NaAg$_{23}$S$_{8}$F$_{8}$ (01$\bar{1}$) surface (P1); ML-r²SCAN; surface energy: 0.34 J/m²
Y4ZnSnAu (R-3m), (11-23) surface; ML-r²SCAN; surface energy: 1.09 J/m²
Zr$_{6}$ON$_{2}$ (001) surface (P4$_{2}$/mnm); ML-r²SCAN; surface energy: 2.12 J/m²
HgBiTe4SeO (P-6m2), (0001) surface; ML-r2SCAN+rVV10; surface energy: 0.19 J/m²
YbCu$_{2}$GeTePd$_{10}$ (001) surface (I$\bar{4}$m2); ML-r²SCAN; surface energy: 1.17 J/m²
Co-Pt-Cu compound Co$_{3}$PtCu$_{2}$ (P$\bar{3}$m1), (0001) surface plane; ML-r²SCAN; surface energy: 1.56 J/m²
Fe3La (Pmmn), (021) surface; ML-r²SCAN; surface energy: 1.16 J/m²
tantalum iridium nitride (Ta$_{38}$IrN$_{20}$) (C2), (21$\bar{1}$) surface plane; ML-r²SCAN; surface energy: 2.95 J/m²